Predictions of a model fitted to DFT for known or invented materials (not first-principles results)

Compound	Space group	Theory	Remark	Highest Γ-point phonon frequency [cm^-1]
Mg3Fe5Mo4O16	P-1	ML-r2SCAN+U	without LO-TO splitting	677